# Machine-learning estimates for materials that may not exist (not first-principles results)

| compound | functional | remark | result |
|---|---|---|---|
| AlAs1−xPx (x = 0.6875)/Zn0.5Mg0.5S0.875Te0.125 heterojunction (substrate: GaAs(001)) | ML-HSE06 with spin–orbit coupling | this method failed a lab check | electron barrier from AlAs0.3125P0.6875 into Zn0.5Mg0.5S0.875Te0.125 0.38 eV |
| amorphous Sb26As23Se51 | ML-r2SCAN+rVV10 | a learned potential made the glass | density 4.99 g/cm³ |